Machine-learning estimates for materials that may not exist (not first-principles results):

Q: What does ML-r2SCAN give for a neutral Si vacancy in TaSi2 (space group P6222) (Si-rich)?
A: The E_f is 2.03 eV.

Q: What does ML-r2SCAN+rVV10 give for a neutral Sc monovacancy (VSc) in ScOsS (space group P2₁/c) (Sc-rich)?
A: The E_f is 4.05 eV.

Task: estimate the ML-r2SCAN+rVV10 result for a neutral O vacancy in Np2I3ClO3 (space group C2) (O-rich).
Answer: E_f 3.96 eV

Task: estimate the ML-r2SCAN result for a neutral Al monovacancy (v_Al) in Al₂V₅C₃ (space group R-3m) (Al-rich).
Answer: E_f 2.92 eV

Task: estimate the ML-r2SCAN result for a neutral O monovacancy (VO) in GeIrO₄ (space group I4₁md) (O-rich).
Answer: E_f 3.67 eV

Task: estimate the ML-r2SCAN result for a neutral Ni monovacancy (VNi) in PtNiNb (space group Ama2) (Ni-rich).
Answer: E_f 1.53 eV

Task: estimate the ML-r2SCAN result for a neutral Se monovacancy (VSe) in Y₃K₄SbSe₈ (space group R-3m) (Se-rich).
Answer: E_f 3.71 eV

Q: What does ML-r2SCAN give for a neutral Te monovacancy (VTe) in Pd₃Te₂ (space group R32) (Te-rich)?
A: The E_f is 2.41 eV.

Q: What does ML-r2SCAN give for a neutral Ni monovacancy (VNi) in NiCu (space group C2/m) (Ni-rich)?
A: The E_f is 1.15 eV.

Q: What does ML-r2SCAN give for a neutral S monovacancy (VS) in Cd₃HgS₄ (space group I-42m) (S-rich)?
A: The E_f is 2.10 eV.

Task: estimate the ML-r2SCAN result for a neutral Pt vacancy in Nd5Pt6Be11 (space group Cmmm) (Pt-rich).
Answer: E_f 3.39 eV

Task: estimate the ML-r2SCAN result for a neutral Ru monovacancy (VRu) in RuRe₂B₆ (space group Cmcm) (Ru-rich).
Answer: E_f 3.58 eV

Task: estimate the ML-r2SCAN result for a neutral O monovacancy (VO) in Ni₃(BO₃)₂ (nickel orthoborate) (space group Pnnm) (O-rich).
Answer: E_f 5.78 eV

Task: estimate the ML-r2SCAN result for a neutral F vacancy in NiZnF4 (space group I41/a) (F-rich).
Answer: E_f 5.18 eV

Q: What does ML-r2SCAN give for a neutral Co monovacancy (VCo) in GaCoNb₂ (space group Imm2) (Co-rich)?
A: The E_f is 1.63 eV.

Task: estimate the ML-r2SCAN+U result for a neutral Ni monovacancy (VNi) in Ni₉Nb₂Li₂Te₃O₂₄ (space group P-1) (Ni-rich).
Answer: E_f 4.13 eV